Estimated by a model fitted to DFT

| Crystal | Functional | Remark | Work of separation [J/m²] |
|---|---|---|---|
| La(111) coating on Ta3N5(110) | ML-r2SCAN+rVV10 | this method failed its lab check | 2.22 |
| AgMg(110) coating on Ta-terminated Ta2N(10−11) | ML-r2SCAN+rVV10 | this method has passed no lab check, and failed one on pairs that react | 2.95 |
| Pm-3m PrCd(110) on I4mm BaSrTi2O6(100) [perovskite (110)] | ML-r2SCAN+rVV10 | this method failed a lab check: work of separation | 1.96 |
| monoclinic Zn2V2O7(110) covered by orthorhombic CoGe2(111) | ML-r2SCAN+rVV10 | this method failed a lab check: work of separation | 0.79 |
| hexagonal Pm(0001) covered by cubic LaSe(100) | ML-r2SCAN+rVV10 | - | 1.4 |
| Pb(111) coating on Nb2C(01−12) | ML-r2SCAN+rVV10 | this method has passed no lab check, and failed one on pairs that react | 2.1 |
| monoclinic TiS3(10-1) covered by orthorhombic MoP2(010) | ML-r2SCAN+rVV10 | this method failed a lab check: work of separation | 0.45 |
| cubic SnTe(100) covered by fcc Au(100) | ML-r2SCAN+rVV10 | this method failed a lab check: work of separation | 1.26 |
| Fm-3m Rh(110) on F-43m ZnSe(111)B | ML-r2SCAN+rVV10 | this method failed a lab check: work of separation | 2.01 |
| rock-salt MgO(100) covered by cubic ScAl3(100) | ML-r2SCAN+rVV10 | this method failed a lab check: work of separation | 1.03 |
| I4/mmm WSi2(101) on I4/mcm Zr2Si(101) | ML-r2SCAN+rVV10 | - | 3.76 |
| rocksaline MgMoN2(0001) covered by cubic Si(111) | ML-r2SCAN+rVV10 | - | 2.13 |